Estimates for ideal, clean interfaces

Q: What does estimated r2SCAN+rVV10 give for Pnma NiSi(111) on P-3m1 Sb2Te(0001)?
A: The work of separation per unit area is 1.41 J/m^2.

Task: estimate the estimated r2SCAN+rVV10 result for a film of cubic TiN(100) on C15 PrMg2(100).
Answer: work of separation per unit area 1.87 J/m^2

Task: estimate the estimated r2SCAN+rVV10 result for a film of B2 YAg(110) on tetragonal SmSF(001) (remark: this method failed a lab check: work of separation).
Answer: work of separation per unit area 1.77 J/m^2

Q: What does estimated r2SCAN+rVV10 give for a film of cubic La(111) on TaN(11-20) [P-6m2]?
A: The work of separation per unit area is 3.12 J/m^2.

Task: estimate the estimated r2SCAN+rVV10 result for Fd-3m LaNi2(111) on Cmc21 Al4CO4(110) (remark: this method failed a lab check: work of separation).
Answer: work of separation per unit area 2.05 J/m^2

Task: estimate the estimated r2SCAN+rVV10 result for a film of tetragonal Zr5Te4(110) on tetragonal LuVO4(110) (remark: this method failed a lab check: work of separation).
Answer: work of separation per unit area 0.78 J/m^2

Q: What does estimated r2SCAN+rVV10 give for Fm-3m HfC(100) on R-3m Bi(01-12)?
A: The work of separation per unit area is 1.34 J/m^2.

Q: What does estimated r2SCAN+rVV10 give for TiAl(101) on a ζ-Fe2N-type V2C(110) substrate (remark: this method has passed no lab check, and failed one on pairs that react)?
A: The interface separation energy is 4.02 J/m^2.

Q: What does estimated r2SCAN+rVV10 give for a film of orthorhombic NiSi(111) on fcc Ni(110)?
A: The work of separation per unit area is 4.75 J/m^2.

Q: What does estimated r2SCAN+rVV10 give for a film of kagome CoSn(10-10) on fcc Cu(110)?
A: The work of separation per unit area is 2.64 J/m^2.

Q: What does estimated r2SCAN+rVV10 give for a film of cubic Ir(100) on cubic MgAu(111)?
A: The work of separation per unit area is 3.78 J/m^2.

Q: What does estimated r2SCAN+rVV10 give for a film of B2 TiTc(100) on chalcopyrite CuAlTe2(103) (remark: this method failed a lab check: work of separation)?
A: The work of separation per unit area is 2.91 J/m^2.

Task: estimate the estimated r2SCAN+rVV10 result for a film of rhombohedral Ba2NF(01-12) on A-type Nd2O3(0001).
Answer: work of separation per unit area 0.4 J/m^2

Task: estimate the estimated r2SCAN+rVV10 result for TiN(001) on a Si3N4(0001) (β-silicon nitride type) substrate (remark: this method failed its lab check).
Answer: interface separation energy 1.7 J/m^2

Q: What does estimated r2SCAN+rVV10 give for I4/mcm Mo2B(101) on Pm-3m PdCu3(100)?
A: The work of separation per unit area is 3.91 J/m^2.

Q: What does estimated r2SCAN+rVV10 give for a film of hexagonal AlB2(0001) on tetragonal Sn(100)?
A: The work of separation per unit area is 1.21 J/m^2.